MgSiON glass (21.9 at.% Mg, 20.2 at.% Si, 48.6 at.% O and 9.2 at.% N); an ML model of a learned potential; volumetric mass density 2.7 g/cm³